formula, symmetry, system, theory, remark, result
"a-ZnO–SiO₂ (86 mol% ZnO, 14 mol% SiO₂)", -, -, ML-r2SCAN+rVV10, a learned potential made the glass, formation energy per atom -1.82 eV per atom
Ba4InPo6Pb3, Amm2, (113) surface, ML-r2SCAN+rVV10, -, E_surf 0.45 J m⁻²
"a-HfO₂–ZrO₂–Al₂O₃ (51.4 mol% HfO₂, 34.3 mol% ZrO₂, 14.3 mol% Al₂O₃)", -, -, ML-DFT-r2SCAN, a learned potential made the glass, static dielectric constant 18.2
In₇V₈WO₂₈, C2, (20-1) surface plane, an ML model of the study of adsorption in HSE06 (starting from r2SCAN's structures), -, oxygen adsorption energy calculated with the HSE06 hybrid functional 0.42 eV
interface of In₀.₁₂₅Ga₀.₈₇₅P₀.₆₂₅Sb₀.₃₇₅ with Cd₀.₅₆₂₅Mg₀.₄₃₇₅S₀.₃₁₂₅Se₀.₆₈₇₅ (substrate: InP(001)), -, -, ML-HSE06 + spin-orbit coupling, this method failed a lab check, CBM of Cd₀.₅₆₂₅Mg₀.₄₃₇₅S₀.₃₁₂₅Se₀.₆₈₇₅ relative to In₀.₁₂₅Ga₀.₈₇₅P₀.₆₂₅Sb₀.₃₇₅ -0.23 eV
InGaCo₂S₂, P2₁, temperature: 300, ML-r2SCAN+rVV10, -, "isotopically pure average lattice thermal conductivity at 300 K (r2SCAN, BTE) 6.9 W/m·K"
Hf in Ni at 700 K, -, -, ML-DFT-r2SCAN, -, segregation free energy at grain boundaries (ΔF_seg) -0.89 eV
hexagonal CdSe (0001)A/Sr₂TiO₄ (110) heterointerface, -, -, ML-r2SCAN+rVV10 with HSE06 band edges, -, VBM of CdSe relative to Sr₂TiO₄ 1.50 eV
TaAlSiP, Cmcm, -, ML-PBEsol + spin-orbit coupling, -, room-temperature resistivity 29.8 μΩ·cm
a-Ca₀.₆₄Y₀.₃₆O₀.₆₁N₀.₃₈, -, -, ML-r2SCAN+rVV10, a learned potential made the glass, elastic modulus 74 GPa
Bi₂ZnV₂O₉, Cmc2₁, -, ML-DFT-HSE06, -, estimated energy band gap 3.34 eV
TiAg₃IO₇, P-42₁c, -, ML-r2SCAN+U, -, bulk elastic modulus 104 GPa
Ba3ZrSnBiO9, Pm, -, ML-DFT-r2SCAN, -, elastic shear modulus 74 GPa
amorphous As50Ge23Te27, -, -, ML-r2SCAN with HSE06's shift, a learned potential made the glass; this method failed a lab check, estimated optical band gap (Tauc) 0.61 eV
PtAgIn, Imm2, -, ML-DFT-r2SCAN, -, estimated energy band gap 0.00 eV
a-SiO₂/a-HfO₂ (oxide layer: 75% Po + 25% Gd), -, -, ML-DFT-r2SCAN, a learned potential made the glass; this method failed a lab check; the HfO2 is largely crystalline, Vth shift -0.795 V
Ra3Ta2O8, R-3m, "(01-15) surface, from the bulk band edges", ML-DFT-r2SCAN, -, VBM depth below vacuum 6.32 eV
Ba4Ga2TiTeO12, C2/m, -, ML-r2SCAN+rVV10, -, static dielectric constant 30.6
Ba3Cu2O4Br2, I4/mmm, -, ML-r2SCAN+rVV10, -, formation energy from the elements -2.14 eV per atom
KTmS₂, R-3m, "(10-14) surface plane, from the bulk band edges", ML-r2SCAN+rVV10, 4f levels left out, VBM depth below vacuum 5.07 eV
Al3AsS3, Cm, -, ML-r2SCAN+rVV10, -, effective mass of electrons 0.43 mₑ
tin, I4₁/amd, dilute limit of Au doping, ML-DFT-r2SCAN, -, solution energy relative to the elemental solute 0.14 eV
interface of KTaₓSb₁₋ₓO₃ (x = 0.5) with BaTiₓGe₁₋ₓO₃ (x = 0.5) (substrate: SrTiO₃(001)), -, -, an ML model of a dielectric-dependent hybrid + spin-orbit coupling, this method failed a lab check, VBM of KTa₀.₅Sb₀.₅O₃ relative to BaTi₀.₅Ge₀.₅O₃ -0.80 eV
Rb₃BP₂, C2/c, "boron self-interstitial (Bᵢ), at the allowed chemical potentials that minimize its formation energy", ML-r2SCAN with HSE06 band edges, further charges may be stable, E_form (EF at midgap) 2.90 eV